These calculated values have been blurred a little, so none is exact.

Within approximate r²SCAN+rVV10 with HSE06 band edges, the CBO (Ba2ZrS4 relative to SnSb2Te4) for I4/mmm Ba2ZrS4(101) on R-3m SnSb2Te4(0001) comes to 0.33 eV.
Modelling an interstitial Cl atom at the GaAs-on-Ge(001) interface (1.55×10¹⁴ cm⁻²) (remark: another sort of site lies lower) with approximate DFT-HSE06, one finds that the energy of an interstitial in bulk Ge relative to the main interface site is 0.2 eV.
Within approximate PBE0, the E(0/-1) - E_VBM for the complex formed by an Al-for-Hf substitution and a Ta-for-Hf substitution in monoclinic hafnia comes to 5.4 eV.
Modelling V_Al-mediated Zr_Al diffusion in Al2O3 (aluminum oxide) (R-3c, corundum, charge state -2) with approximate DFT-HSE06, one finds that the max. ETS over solute jumps is about 2.21 eV.
The value we adopt for the approximate r²SCAN+rVV10 work of separation (WoS) of the Fm-3m LaS(100)/I-42d AgAlS2(101) interface (remark: this method failed a lab check: work of separation) is 1.23 J/m^2.
For the upper bound on the 3D migration barrier of interstitial Br (Br_i) diffusion in SiC (silicon carbide) (P6_3mc, 4H, charge state -1), approximate DFT-r2SCAN yields 1.99 eV.
For the ΔE_seg (deepest site) for Te solute in Cu at 800 K, the approximate DFT-r2SCAN value is about -1.2 eV.
